Predictions of a model fitted to DFT for real and hypothetical materials (not calculations):

Crystal & Symmetry & Method & Energy of formation [eV/atom] \\
\hline
CsCuCdSiSe$_{4}$ & No. 82 & ML-DFT (r2SCAN) & -0.75 \\
BaCu$_{2}$O$_{4}$ & No. 127 & ML-r2SCAN+U & -1.34 \\
lithium ruthenate & No. 12 & ML-r2SCAN+U & -1.76 \\
cobalt hydroxychloride & No. 12 & ML-r2SCAN+U & -1.20 \\
SrCoF$_{5}$ & No. 15 & ML-r2SCAN+U & -3.08 \\
YMo$_{2}$N$_{5}$ & No. 14 & ML-DFT (r2SCAN) & -0.79 \\
CoMn$_{2}$S$_{3}$ & No. 44 & ML-DFT (r2SCAN) & -0.86 \\
HgAl2GeAs4 & I-42m & ML-hybrid DFT (HSE06) & -0.31 \\